{"formula": "Bi(0001) on Mo-terminated Mo3Si(110) (A15 structure)", "xc": "ML-r²SCAN+rVV10", "remark": "this method failed a lab check", "work of separation [J/m²]": 2.18}
{"formula": "amorphous In–Ge–Te (53 at.% In, 4 at.% Ge and 43 at.% Te)", "xc": "ML-r²SCAN+rVV10", "remark": "a learned potential made the glass", "formation energy [eV/atom]": -0.21}
{"formula": "Ti4Zn2BiIr", "sg": "No. 186", "xc": "ML-r²SCAN", "phonon-limited resistivity at 300 K [μΩ cm]": 131}
{"formula": "amorphous Ge29Si19Se34Te18", "xc": "ML-HSE", "remark": "a learned potential made the glass", "estimated gap without tail states [eV]": 1.80}
{"formula": "amorphous Cr58Si27Al15 oxide", "xc": "an ML model of a learned potential", "density [g/cm³]": 3.11}
{"formula": "In0.875Al0.125As0.25P0.75/InP on AlAs0.4375Sb0.5625(001)", "xc": "ML-HSE06 + spin-orbit coupling", "remark": "this method failed a lab check", "hole barrier from the first layer into the second [eV]": 0.07}
{"formula": "Mg3Ga2N4", "sg": "No. 164", "xc": "ML-HSE", "electronic permittivity": 5.24}
{"formula": "amorphous Y59Sb41 oxide", "xc": "ML-HSE", "remark": "a learned potential made the glass", "estimated gap with tail states [eV]": 4.24}
{"formula": "AsOBrF4", "sg": "No. 108", "xc": "ML-r²SCAN+rVV10", "electron effective mass [electron masses]": 1.38}
{"formula": "FrCsCO3", "sg": "No. 43", "xc": "ML-r²SCAN", "hole mass [m_e]": 9.4}
{"formula": "niobium triselenide(20-1) slab", "sg": "No. 11", "xc": "ML-r²SCAN+D4", "work function [eV]": 4.88}
{"formula": "Al6P4Se9S4", "sg": "No. 15", "xc": "ML-HSE", "electronic permittivity": 5.29}
{"formula": "Td-WTe2 contact to ML Bi2Se3", "xc": "ML-r²SCAN+rVV10", "unrelaxed work of separation [J/m²]": 0.25}
{"formula": "Sr3Ga3SbSi2O14", "sg": "P321", "xc": "ML-r²SCANh", "electronic permittivity": 3.03}
{"formula": "Sr2CuO2Br2 (2L)", "xc": "ML-r²SCAN+rVV10", "remark": "this method failed a lab check", "work of separation [J/m²]": 0.297}
{"formula": "InGaSb2", "sg": "I-42d", "xc": "ML-HSEsol", "static dielectric constant": 16.0}